cubic Sn [Fm-3m, cubic], dilute Al impurity by ML-r²SCAN -> dissolution energy from the elemental solute 0.44 eV